A fitted model's guesses for materials that may not exist (not calculations):

crystal, space group, theory, lowest plasmon [eV]
Mg15Sc6ZnIr3Pd3, Fm-3m, ML-r²SCAN, 12.3